Values estimated by a neural network for known or invented materials (not simulated directly):

With ML-r2SCAN+rVV10, we obtain for cubic Sr4GeAs4 in P-43n an energy difference between the first and second conduction bands of 0.0 eV.